Neural-network predictions for possibly hypothetical materials.

compound	functional	remark	work of separation [J/m²]
bilayer ScOCl	ML-r2SCAN+rVV10	this method failed a lab check	0.209
bilayer NbS3	ML-r2SCAN+rVV10	this method failed a lab check	0.337
bilayer Hf2NbSe2	ML-r2SCAN+rVV10	this method failed a lab check	0.448
bilayer SeSb2Te4	ML-r2SCAN+rVV10	this method failed a lab check	0.330
bilayer ZrSeS	ML-r2SCAN+rVV10	this method failed a lab check	0.278
bilayer ZnNi3Cl2(OH)6	ML-r2SCAN+rVV10	this method failed a lab check	0.671
bilayer TiS	ML-r2SCAN+rVV10	this method failed a lab check	0.458
bilayer HfCl	ML-r2SCAN+rVV10	this method failed a lab check	0.283